Estimates, from a fitted model

# ML-estimated bulk modulus B [GPa]; ML-estimated volume per atom [Å³]; ML-estimated Debye temperature θ_D [K]
InP₀.₉₇As₀.₀₃ 68 25.4 301
CoMoC₂ 293 9.44 638
Sr2FeS3 54 24.0 286
BaCa₂Ga₂N₄ 103 15.20 428
Cs₂GeO₂ 21.8 25.9 176
Cmcm CaIrS3 91 18.32 312
K₃Li₄Ti₂F₁₅ 32.7 13.50 358
Ba₂Te₂FeHO₉ 79 13.95 332
Fe₃.₈Au₀.₂ 155 12.23 415
Nb₀.₇W₀.₃ 210 17.27 297
YFe₄Sn₁₂ 83 20.6 282
Na24Ge136 57 22.3 281
LiTe(GeO₃)₂ 58 12.91 365
Zn(CO)₂ 61 12.58 373
PtPb₂ (No. 123) 83 23.8 147
SrTeS₃ 32.1 26.3 226